Values estimated by a neural network for materials that may not exist:

compound  space group  case  method  ionization energy [eV]
Cs2ReO3Br3  Pnma  (210) surface, from the bulk band edges  ML-HSE06 hybrid DFT  7.08
Zr3N4  Pnma  (101) surface, from the bulk band edges  ML-r2SCAN meta-GGA  4.69
CuAl2AsS2  I-4m2  (118) surface, from the bulk band edges  ML-r2SCAN meta-GGA  5.22
Cs4BaSr3Sb3AsO12  R3  (0001) surface, from the bulk band edges  ML-r2SCAN meta-GGA  3.50
Pb9O4Br10  P4/n  (100) surface, from the bulk band edges  ML-r2SCAN+rVV10  6.58
CsMg2HP2O8  Cmce  (010) surface, from the bulk band edges  ML-r2SCAN meta-GGA  5.48
SrLaCrO4  I4mm  (110) surface, from the bulk band edges  ML-HSE06 hybrid DFT  5.66
CrFe11Bi3O19  I4mm  (001) surface, from the bulk band edges  ML-r2SCAN meta-GGA  4.34
Cd(PO3)2  Pa-3  (111) surface, from the bulk band edges  ML-HSE06 hybrid DFT  9.87
K2Mn2US6  C2/m  (112) surface, from the bulk band edges  ML-r2SCAN+rVV10  4.73
Rb4Ru2OCl10  I4/mmm  (001) surface, from the bulk band edges  ML-HSE06 hybrid DFT  5.94
Cs4Mn6(CN)4S9  P4_2cm  (102) surface, from the bulk band edges  ML-HSE06 hybrid DFT  5.00